These calculated values have been blurred a little, so none is exact

Q: What does approximate HSE give for a calcium–fluorine defect pair (Ca(Hf)–F(O)) in baddeleyite-type HfO2?
A: The binding energy (positive if they attract) (Fermi level at mid-gap) is 1.33 eV.

Q: What does approximate HSE give for a tantalum–yttrium defect pair (Ta(Hf)–Y(Zr)) in ordered Hf0.5Zr0.5O2 (Pc) (modeled as an ordered alloy) (remark: some electrons of Ta_Hf–Y_Zr(-4) may be the host's own; some electrons of Ta_Hf(-3) may be the host's own)?
A: The binding energy (positive if they attract) (Ta_Hf(-3) + Y_Zr(-1) → Ta_Hf–Y_Zr(-4)) is -0.73 eV.